Estimates for ideal, clean interfaces

surrogate r²SCAN+rVV10 predicts that cubic GaAs(111)A/trigonal La2O2S(0001) has a work of separation of 1.3 J/m².
surrogate r²SCAN+rVV10 predicts that λ-NdBO3(101)/tetragonal Zr3GeO8(001) has a work of separation of 1.6 J/m².
surrogate r²SCAN+rVV10 gives Im-3m Li(110) on P63/mcm Zr5Si3(10-10) a work of separation of 2 J/m².
surrogate r²SCAN+rVV10 gives the SrMoO3(110)/Sn(100) interface (remark: this method has passed no lab check, and failed one on pairs that react) a work of separation of 1 J/m².
surrogate r²SCAN+rVV10 predicts that monoclinic ZnWO4(110)/rhombohedral NaTmS2(0001) has a work of separation of 0.6 J/m².
surrogate r²SCAN+rVV10 predicts that the MgTiO3(0001)/Nb(110) interface (remark: this method failed a lab check: a work of adhesion's change between two substrates) has a work of separation of 1.7 J/m².
surrogate r²SCAN+rVV10 gives hexagonal Ti(0001)/orthorhombic Co2Si(100) a work of separation of 6 J/m².
surrogate r²SCAN+rVV10 predicts that α-CdP2(100)/orthorhombic Ta3N5(110) has a work of separation of 1 J/m².